Surrogate-model predictions for possibly hypothetical materials (not simulated directly).

ML-r2SCAN+rVV10 run on melt-quenched amorphous silicon lanthanum aluminum oxynitride (La/(Si+La+Al) = 0.08, Al/(Si+La+Al) = 0.04, N/(N+O) = 0.5) (remark: a learned potential made the glass) finished: formation energy = -2.01 eV/atom
ML-r2SCAN+rVV10 run on melt-quenched amorphous As0.2C0.08Se0.57S0.15 (remark: a learned potential made the glass) finished: formation energy = 0.00 eV/atom
ML-r²SCAN run on a-Fe0.39Co0.16Y0.06B0.39 (remark: a learned potential made the glass) finished: formation energy = -0.07 eV/atom
ML-r²SCAN run on a-Al0.73Ti0.13P0.14 (remark: a learned potential made the glass) finished: formation energy = -0.21 eV/atom
ML-r2SCAN+rVV10 run on melt-quenched amorphous Lu0.52Zr0.31Y0.17O1.66 (remark: a learned potential made the glass) finished: formation energy = -3.76 eV/atom
ML-r2SCAN+rVV10 run on melt-quenched amorphous Si0.81Li0.15Te0.04O1.78 (remark: a learned potential made the glass) finished: formation energy = -2.85 eV/atom
ML-r2SCAN+rVV10 run on amorphous Al43Zr36La21 oxide (remark: a learned potential made the glass) finished: formation energy = -3.52 eV/atom
ML-r2SCAN+rVV10 run on melt-quenched amorphous Ge0.04Sb0.14Te0.13S0.69 (remark: a learned potential made the glass) finished: formation energy = -0.02 eV/atom
ML-r2SCAN+rVV10 run on melt-quenched amorphous In0.1Ge0.14Se0.67S0.09 (remark: a learned potential made the glass) finished: formation energy = -0.19 eV/atom
ML-r2SCAN+rVV10 run on melt-quenched amorphous silicon lanthanum aluminum oxynitride (La/(Si+La+Al) = 0.34, Al/(Si+La+Al) = 0.05, N/(N+O) = 0.37) (remark: a learned potential made the glass) finished: formation energy = -2.55 eV/atom
ML-r²SCAN run on melt-quenched amorphous Fe0.43Si0.21P0.36 (remark: a learned potential made the glass) finished: formation energy = -0.15 eV/atom
ML-r2SCAN+rVV10 run on melt-quenched amorphous Si0.49Zn0.28B0.23O1.6 (remark: a learned potential made the glass) finished: formation energy = -2.55 eV/atom